# Neural-network predictions for known or invented materials (not calculations)

With ML-DFT-r2SCAN, we obtain for a neutral N vacancy in Zr3MoN6 in P21 (N-rich) a formation energy E_f of 1.6 eV. Calculations on a (11-26) slab of Zr3ScPd8Pt4 in R-3 with ML-DFT-r2SCAN yield a work function Φ of 4.4 eV. Calculations on a (001) slab of GeTa2Te4 in P2_1/c with ML-r2SCAN+rVV10 yield a work function Φ of 4.5 eV. Calculations on Pd7AsP2 in I4/mmm with ML-DFT-r2SCAN yield a plasma frequency of 4.3 eV. With ML-r2SCAN+rVV10, we obtain for a (010) slab of TiGeSe3 in Pnma a surface energy γ of 0.2 J/m2. With ML-r2SCAN+rVV10, we obtain for P-3m1 Ba3MgNb2O9 (01-11) grown on Pnma GdAlO3 (001) (remark: this method failed a lab check) a work of interfacial separation of 2.0 J/m2. Calculations on Re(0001) on CaCO3(10−14) (calcite structure) with ML-r2SCAN+rVV10 with HSE06 band edges yield an n-type Schottky barrier of 3.4 eV. Calculations on CdZn4Te5 in I-4 with ML-DFT-r2SCAN yield an enthalpy of formation of -0.6 eV per atom. With ML-DFT-r2SCAN, we obtain for La2MgNi4Sb3 in P-4m2 an estimated band gap of 0.0 eV. With ML-r2SCAN with HSE06's shift, we obtain for Se-Te-Ge glass (26 at.% Te and 6 at.% Ge, balance Se) (remark: a learned potential made the glass; this method failed a lab check) an estimated Tauc gap energy ET of 1.1 eV. Calculations on a (210) slab of LiAlInSi in Fm-3m with ML-DFT-r2SCAN yield a work function Φ of 3.9 eV. Calculations on monolayer GaSe on NbC(100) with ML-r2SCAN+rVV10 yield an unrelaxed work of separation W_sep of 0.6 J/m2. Calculations on BaLaSn4 in F-43m with ML-DFT-r2SCAN yield a bulk modulus of 46 GPa. With ML-DFT-r2SCAN, we obtain for a film of BaSi on AlAs (110) an interface energy per unit area of -0.3 J/m2. With ML-HSE06 with spin–orbit coupling, we obtain for the junction between InP and In0.125Al0.8125Ga0.0625As0.5Sb0.5, coherently strained to (001)-oriented InP (remark: this method failed a lab check) a ΔEv (InP relative to In0.125Al0.8125Ga0.0625As0.5Sb0.5) of -0.6 eV. With ML-r2SCAN+rVV10, we obtain for Te-As-Ge-Si glass (26 at.% As, 12 at.% Ge and 7 at.% Si, balance Te) (remark: a learned potential made the glass) a Young's modulus of 20 GPa.